Estimates, from a fitted model

# ML-estimated volume per atom V₀ [Å³]
TbSrF6: 13.54
AuBi2P2O: 21.9
Sr0.99Ba0.01AgBi: 29.4
Sn3MgK16Sb10: 37.4
Na2TiGe4H4O13: 11.93
NaI0.1Br0.9 (Fm-3m): 27.8
RhRbOF2: 14.85
Ag4S: 18.04
Fe5Sc3: 14.99
Cu10I7O16Pb2Se4: 19.32
Ru2N: 11.18
LuCu: 19.45
TlSnC2O4F: 16.48
CsTmS4Ge (P212121): 27.1
MgBa2Se2Cl2O6: 18.43
Sn3Rb: 35.9